Surrogate-model predictions

Within ML-r2SCAN+rVV10, the tetragonal Zr9S2 (001)/tetragonal AgTaF6 (001) interface (remark: this method failed a lab check: work of separation) is found to have a work of separation W_sep of 1.9 J/m². Within ML-r2SCAN+rVV10, the rock-salt LaBi (100)/trigonal NiTe2 (0001) interface is found to have a work of separation W_sep of 0.85 J/m². the tetragonal Y2BiO2 (001)/tetragonal Ba2HfS4 (101) interface was studied in ML-r2SCAN+rVV10 (remark: this method failed a lab check: work of separation), where its work of separation W_sep equals 1.46 J/m². Within ML-r2SCAN+rVV10, the hexagonal CaAgP (10-10)/rhombohedral KDyS2 (0001) interface is found to have a work of separation W_sep of 1.14 J/m². Within ML-r2SCAN+rVV10, the fcc Rh (111)/cubic HoTe (100) interface is found to have a work of separation W_sep of 2.84 J/m². the interface between V (110) and Nb2C (01−12) was studied in ML-r2SCAN+rVV10 (remark: this method has passed no lab check, and failed one on pairs that react), where its work of separation W_sep equals 4.29 J/m². Within ML-r2SCAN+rVV10, the tetragonal TiAlN2 (001) [rock salt (100)]/SiC (100) (F-43m) interface (remark: this method failed a lab check: work of separation) is found to have a work of separation W_sep of 3.84 J/m². Within ML-r2SCAN+rVV10, Cd(0001) on PbWO4(101) (scheelite structure) (remark: this method failed a lab check: a work of adhesion's change between two substrates) is found to have a work of separation W_sep of 0.43 J/m².